Machine-learning estimates, not calculations

At the ML-r2SCAN+rVV10 level, hexagonal strontium(10-10)/M'-type gadolinium tantalate (11-1) (remark: this method failed a lab check: work of separation) shows a work per unit area to separate the interface into two free surfaces of 1.14 J/m2. At the ML-r2SCAN+rVV10 level, orthorhombic hafnium pentatelluride (010)/hexagonal cadmium sulfide (0001)B (remark: this method failed a lab check: work of separation) shows a work per unit area to separate the interface into two free surfaces of 0.32 J/m2. According to ML-r2SCAN+rVV10, Pm-3m SrTl(100) on I4/mmm TiH2(101) has a work per unit area to separate the interface into two free surfaces of 1.18 J/m2. At the ML-r2SCAN+rVV10 level, orthorhombic bismuth oxysulfide (110)/rhombohedral KPrO2(0001) shows a work per unit area to separate the interface into two free surfaces of 0.81 J/m2.